These calculated values have been blurred a little, so none is exact.

Question: For P_Si at the a-Ti0.33(Si,Ge)0.67/Si0.5Ge0.5 contact (sample 2, plane 1, site 1, neighbours: 2 Ge, 2 Si), what is the ΔSBH for electrons in approximate r2SCAN (VASP, relaxed, k points: 4)? Answer: -0.33 eV.
For an amorphous Ti0.50Si0.50 contact on Si (wide sample 5) with Se in place of the Si atom at site 6 in the film (adjacent to 4 Ti and 2 Si), we find the approximate r2SCAN (VASP, relaxed) ΔSBH for electrons to be about 0.08 eV.
In this work, the ΔSBH for electrons for an amorphous Ti0.50Si0.50 contact on Si (wide sample 6) with Ga in place of the Si atom at site 10 in the film (adjacent to 5 Ti and 3 Si) at the approximate HSE06+SOC level is 0.1 eV.
System: the aluminum impurity occupying germanium site 4 in plane 3, surrounded by 3 Ge and 1 Si, at an amorphous Ti0.62(Si,Ge)0.38 contact on Si0.5Ge0.5 (sample 2); functional: approximate r2SCAN (Ansatz, on VASP's structure, k points: 4); ΔSBH for electrons: about 0.29 eV.
With approximate r2SCAN (VASP, relaxed, force limit: 0.01, spin orbit: False), the ΔSBH for electrons for substitutional Sn on Si site 1 (4 Si neighbors) in the film of the amorphous Ti0.33Si0.67/Si contact (sample 3) is 0.1 eV.
As for the P-on-Si substitution with 6 Ti and 3 Si neighbours in the film of the a-Ti0.50Si0.50-on-Si contact (site 9, sample 1), the ΔSBH for electrons with approximate HSE06 (VASP, unrelaxed, k points: 2) comes out at about 0.06 eV.
Q: What is the approximate r2SCAN (VASP, relaxed) ΔSBH for electrons for S for Ge in plane 1 (site 4, with 1 Ti, 1 Ge and 2 Si as neighbours) at a contact of amorphous Ti0.50(Si,Ge)0.50 on Si0.5Ge0.5, sample 15? A: -0.50 eV.
For Se for Si in plane 3 (site 1, with 3 Ge and 1 Si as neighbours) at a contact of amorphous Ti0.33(Si,Ge)0.67 on Si0.5Ge0.5, sample 4, the ΔSBH for electrons expected from approximate r2SCAN (Ansatz, on VASP's structure, k points: 4) is -0.48 eV.
Within approximate r2SCAN (VASP, relaxed), the ΔSBH for electrons for the antimony impurity occupying silicon site 2 in plane 4, surrounded by 4 Si, at an amorphous Pt0.50Si0.50 contact on silicon (sample 1) comes to about -1.27 eV.
The approximate r2SCAN (Ansatz, on VASP's structure, k points: 4) prediction for the ΔSBH for electrons of the aluminum impurity occupying silicon site 1 in plane 3, surrounded by 4 Si, at an amorphous Ti0.50Si0.50 contact on silicon (sample 2) is about 0.3 eV.
Next is As for Si in plane 1 (site 1, with 4 Si as neighbours) at a contact of amorphous Pt0.50Si0.50 on Si, sample 1, where approximate HSE06 (VASP, unrelaxed) puts the ΔSBH for electrons at -0.7 eV.
The approximate r2SCAN (VASP, relaxed) prediction for the ΔSBH for electrons of the phosphorus impurity occupying germanium site 1 in plane 2, surrounded by 2 Ge and 2 Si, at an amorphous Ti0.50(Si,Ge)0.50 contact on Si0.5Ge0.5 (sample 2) is about -0.29 eV.
If you need the ΔSBH for electrons for the antimony impurity occupying silicon site 1 in plane 2, surrounded by 4 Si, at an amorphous Co0.50Si0.50 contact on silicon (sample 4), approximate HSE06+SOC gives -0.20 eV.
This section concerns Ga_Si at the a-Ti0.50(Si,Ge)0.50/Si0.5Ge0.5 contact (sample 17, plane 4, site 1, neighbours: 2 Ge, 2 Si), whose ΔSBH for electrons in approximate r2SCAN (VASP, relaxed, k points: 4) is 0.72 eV.
For the phosphorus interstitial at site 1 (1 Ti, 2 Ge and 4 Si neighbours) in an amorphous Ti0.50(Si,Ge)0.50 contact layer on Si0.5Ge0.5 (sample 14), the approximate r2SCAN (VASP, unrelaxed) ΔSBH for electrons is about 0.09 eV.
The ΔSBH for electrons for Sb for Si in plane 1 (site 3, with 4 Ti and 3 Si as neighbours) at a contact of amorphous Ti0.62Si0.38 on Si, sample 2, according to approximate r2SCAN (VASP, relaxed, force limit: 0.01, spin orbit: False), is about -0.1 eV.
With exchange and correlation described by approximate r2SCAN (VASP, relaxed), the ΔSBH for electrons for a substitutional gallium impurity at the Si0.5Ge0.5/amorphous Ti0.33(Si,Ge)0.67 junction (sample 2, atomic plane 1, germanium site 3, adjacent to 1 titanium, 2 germanium and 1 silicon atoms) is 0.19 eV.
